Calculated results with some random noise added

## corundum (Al2O3), Zn_Al-Zn_Al pair
approximate HSE06 results
binding energy for E_F pinned at the valence band's top: -0.19 eV

## polar orthorhombic HfO2, +2 state of S in interstitial configuration
approximate r2SCAN results
activation energy for migration (along [0 0 1]): 0.95 eV

## InGaZnO4 in P2/m, Ga on Zn's site next to a vacancy of Zn, an ordered alloy
approximate HSE06 results
fixed-charge binding energy for Ga_Zn(+1) + v_Zn(-2) → Ga_Zn–v_Zn(-1): 0.53 eV

## zircon, ZrSiO4, P_Si-Y_Zr complex
approximate HSE06 results
thermodynamic charge transition level (+1/0) from the valence band: 0.11 eV

## HfZrO4 in Pc, one La atom in place of a host Zr atom with Sr at a site normally held by Hf as its nearest neighbour, an ordered alloy
approximate HSE06 results
remark: the host may rearrange around La_Zr–Sr_Hf(+2); the host may rearrange around La_Zr(+2); the host may rearrange around Sr_Hf(+2)
Fermi-level-dependent binding energy at the host's own trapped hole's level: -0.28 eV

## wurtzite ZnO, N on O's site next to interstitial Li
approximate HSE06 results
binding energy associated with N_O(-1) + Li_i(+1) → N_O–Li_i(0): 0.85 eV

## monoclinic ZrO2 in P21/c, C_O-C_O pair
approximate HSE06 results
remark: a level of C_O–C_O may be missing
+1/0 thermodynamic level (from VBM): 3.85 eV

## bixbyite In2O3, Ti occupying one In site and a single C atom replacing O side by side
approximate HSE06 results
remark: the host may rearrange around C_O–Ti_In(+5); C_O–Ti_In(+5) may not be converged
transition level above valence band (+5/+2): 2.02 eV

## hafnon, HfSiO4, interstitial H next to interstitial H
approximate HSE06 results
binding energy (positive if they attract) (between neutral defects): 4.17 eV

## cubic AlAs, Be on Al's site next to O on As's site
approximate HSE06 results
remark: the host may rearrange around Be_Al–O_As(-2); at or just beyond a band edge in HSE06
ε(0/-2) above the valence band maximum: 2.47 eV

## β-Si3N4, complex of O replacing a N atom and a V_Si vacancy
approximate HSE06 results
remark: O_N–v_Si can rearrange into a lower defect; v_Si(-4) may not be converged; v_Si can rearrange into a lower defect
stabilization energy of the pair in O_N(+1) + v_Si(-4) → O_N–v_Si(-3): 4.61 eV

## 4H-SiC in P63mc, nearest-neighbour pair of Cl at a site normally held by C and substitutional P on the C site
approximate HSE06 results
remark: Cl_C–P_C(+4) may not be converged
fixed-charge binding energy for Cl_C(+3) + P_C(+1) → Cl_C–P_C(+4): -1.28 eV

## MgO in Fm-3m, complex of substitutional scandium on the magnesium sublattice and a vacancy on the magnesium site
approximate HSE06 results
0/-1 level relative to the VBM: 0.62 eV

## GaN, substitutional Hf on the Ga sublattice diffusing with a Ga vacancy [-2], wurtzite
approximate r2SCAN results
migration energy (within the (0 0 1) plane): 2.1 eV

## bulk 2H-MoS2, Se on the S sublattice and one F atom in place of a host S atom on neighbouring sites
approximate HSE06 results
remark: F_S–Se_S(0) has its parts in two layers
binding energy of the neutral pair: 0.19 eV

## fluorite CaF2, diffusing Zr interstitials with charge +4
approximate r2SCAN results
remark: 2 of the search's elastic bands or relaxations gave no result, which could hide a lower path; In r2SCAN a form with the displaced host atom further from the guest, or the host further rearranged, lies up to 0.8 eV below the lowest compact form; The r2SCAN search in 324 sites also met a path whose top is at only about 2.4 eV; The lowest form's or the saddle's largest moves, in the smaller cell and then in HSE06, add up to over 0.8 Å, so HSE06's value is less sure
kinetic barrier to long-range diffusion (in all three dimensions): 2.85 eV